Surrogate-model predictions

{"formula": "α-quartz SiO2", "sg": "P3221", "case": "vacancy of O next to interstitial H", "xc": "estimated HSE06 hybrid DFT", "binding energy Eb for Fermi level at the valence band maximum (energy cost of separating the pair) [eV]": -1.32}